Estimates, from a fitted model

# ML-estimated band-gap energy [eV]; ML-estimated heat of formation [eV/atom]
KBi(SeO4)2 | 3.53 -1.12
Ti3Ca4InFeO13 | 2.47 -3.05
Ag3NbS3.94Te0.06 | 2.38 -0.52
Tl2Er0.2In0.8GaSe4 | 1.68 -0.67
Sr2Ti2Zn3As6O22 | 3.21 -2.09
K6ZnSe4 | 2.76 -1.30
Li2HN3C3O3 | 5.40 -0.92
P212121 KSrSbO4 | 3.82 -2.31